Task: estimate the ML-r²SCAN+rVV10 result for In2LaSb (P4/mmm).
Answer: Drude plasma energy ħΩ_p 6.1 eV

Q: What does ML-r²SCAN+rVV10 give for the (221) surface of PdHg (P4/mmm)?
A: The electron work function is 4.6 eV.

Q: What does an ML model of a learned potential give for melt-quenched amorphous Si-Sc-O-N (cation ratio Si:Sc = 76:24, N/(N+O) = 0.3)?
A: The mass density ρm is 2.8 g/cc.

Task: estimate the ML-r²SCAN+rVV10 with HSE06 band edges result for rhombohedral NaHoS2 (0001) covered by cubic BaF2 (111) (remark: 4f levels left out).
Answer: valence band offset Ev(BaF2) − Ev(NaHoS2) -4.4 eV

Task: estimate the ML-r²SCAN with HSE06 band edges result for the interface between CuS and Si (001) (remark: this method failed a lab check).
Answer: φBn 0.3 eV

Task: estimate the ML-r²SCAN result for Sc5Nb8Ge6Te2As2S3 (P4mm).
Answer: predicted energy band gap 0.0 eV

Q: What does ML-r²SCAN with HSE06's shift give for melt-quenched amorphous indium-tin-tellurium-selenium (30 at.% In, 15 at.% Sn, 25 at.% Te and 30 at.% Se) (remark: a learned potential made the glass; this method failed a lab check)?
A: The predicted optical band gap (Tauc) is 0.7 eV.

Task: estimate the ML-r²SCAN+rVV10 result for MnP-structured PdSi (111) with a Ti (0001) overlayer (remark: this method failed a lab check).
Answer: ideal work of separation 4.2 J/m^2

Task: estimate the ML-r²SCAN+rVV10 with HSE06 band edges result for Si3N4 (0001) (α-silicon nitride type) with a CuPd (110) overlayer.
Answer: φBn 4.2 eV

Task: estimate the ML-r²SCAN with HSE06 band edges result for As_i in AlSiAs (Pmn21) (remark: further charges may be stable).
Answer: transition level ε(0/-1) measured from the VBM 0.9 eV

Task: estimate the ML-r²SCAN result for amorphous Fe37Co22B32Ta9 (remark: a learned potential made the glass; the modulus is about 15% above a fully relaxed glass's).
Answer: Young's modulus 209 GPa

Task: estimate the ML-r²SCAN+rVV10 with HSE06 band edges result for rock salt-structured KBr (001) with a CuPd (110) overlayer.
Answer: φBn 2.4 eV